ScGa6Mg (Amm2) / ML-r²SCAN / absorptive part of the interband relative permittivity at 1.5 eV: 48.6
TeZnAl3 (I-4m2) / ML-r²SCAN / absorptive part of the interband relative permittivity at 1.5 eV: 36.6